Rough figures, taken from calculations and perturbed at random.

What does approximate r2SCAN meta-GGA give for the lowest energy found relative to the nearest pair (charge -1, 4.49 Å apart) of substitutional Cl on the O site next to substitutional Li on the Ga site (ClO–LiGa) in beta-gallium oxide (C2/m, No. 12)? about 1.41 eV.
If approximate HSE06 hybrid DFT is used for substitutional Mg on the Hf site next to substitutional Mg on the Hf site (MgHf–MgHf) in HfZrO<sub>4</sub> (HZO) (Pc, No. 7, long-range-ordered alloy) (remark: the host may rearrange around Mg_Hf–Mg_Hf(0); the host may rearrange around Mg_Hf(0)), the resulting binding energy (positive if they attract) (between neutral defects) is about 2.1 eV.
Note on B<sub>i</sub> migration in HfSiO<sub>4</sub> (hafnium silicate) (I4<sub>1</sub>/amd, No. 141, zircon-type, charge state -1): migration barrier (along [0 1 0]) with approximate r2SCAN meta-GGA is 1.48 eV.
Method: approximate r2SCAN meta-GGA; property: lowest energy found relative to the nearest pair (charge -2, 5.91 Å apart); structure: substitutional Be on the In site next to substitutional Be on the In site (BeIn–BeIn) in zinc-blende indium phosphide; value: -0.3 eV.
Entry for substitutional C on the O site next to substitutional In on the Ga site (CO–InGa) in monoclinic gallium oxide: approximate HSE06 hybrid DFT binding energy (positive if they attract) (between neutral defects) = -0.3 eV.
For substitutional C on the N site next to substitutional Si on the Ga site (CN–SiGa) in alpha-gallium nitride, approximate r2SCAN meta-GGA gives the transition level above valence band (+1/0) as about -0.73 eV.
Using approximate HSE06 hybrid DFT, we find that the migration barrier (along [0 0 1]) for Na<sub>i</sub> migration in ZrSiO<sub>4</sub> (zirconium silicate) (I4<sub>1</sub>/amd, No. 141, zircon-type, charge state +1) is 0.1 eV.
Question: For Ge migration by the interstitial mechanism in In2O3 (Ia-3, bixbyite, charge +4) (remark: r2SCAN's barrier changed by -0.67 eV from the smaller supercell to the larger, so it may not be converged in the cell's size), what is the migration barrier (in all three dimensions) in approximate r2SCAN meta-GGA? Answer: 1.26 eV.
Property: metastable transition level above valence band (0/-1); system: substitutional Al on the Si site next to substitutional O on the N site (AlSi–ON) in β-silicon nitride (P6<sub>3</sub>/m, No. 176); approximate HSE06 hybrid DFT value: 5.5 eV.
Property: binding energy (positive if they attract) (Fermi level at the conduction band's bottom); system: Nb on Ti's site next to a vacancy of O in anatase TiO2 (I41/amd); approximate HSE06 hybrid DFT value: about -0.4 eV.
For reference, the approximate r2SCAN meta-GGA binding energy (positive if they attract) (Mg_Hf(-2) + N_O(-1) → Mg_Hf–N_O(-3)) for substitutional Mg on the Hf site next to substitutional N on the O site (MgHf–NO) in HfZrO<sub>4</sub> (HZO) (Pc, No. 7, long-range-ordered alloy) is -0.82 eV.
The entry for a substitutional S impurity (As or P site) at the In<sub>0.5</sub>Al<sub>0.5</sub>As/InP(001) interface (impurity sheet density 0.72×10¹⁴ cm⁻²) records the approximate r2SCAN meta-GGA segregation energy (from the interior of In0.5Al0.5As) as about -0.08 eV.
In the approximate HSE06 (VASP, unrelaxed, k points: 2) description of the phosphorus impurity in a cavity of the amorphous Ti<sub>0.50</sub>(Si,Ge)0.50 overlayer at its contact with the Si<sub>0.5</sub>Ge<sub>0.5</sub> substrate (site 3, neighbouring 2 Ti, 2 Ge and 2 Si, sample 17), the shift of the electron barrier is about 0.05 eV.
The entry for an interstitial N atom next to an interstitial N atom (N<sub>i</sub>–N<sub>i</sub>) in monoclinic hafnium oxide (P2<sub>1</sub>/c, No. 14) records the approximate r2SCAN meta-GGA transition level above valence band (0/-1) as 2.8 eV.
Here the hole barrier from the first layer into the second for the MgS<sub>1−x</sub>Se<sub>x</sub> (x = 0.1875)/ZnSe<sub>1−x</sub>Te<sub>x</sub> (x = 0.125) heterojunction, pseudomorphic on GaAs(110) is given by approximate HSE06 + spin-orbit coupling as -1.14 eV.
The approximate r2SCAN (VASP, relaxed) functional places the segregation energy from the bulk for Se in a void of the film (site 1, with 1 Ti, 3 Ge and 3 Si as neighbours) at a contact of amorphous Ti0.50(Si,Ge)0.50 on Si0.5Ge0.5, sample 19 at -2.1 eV.
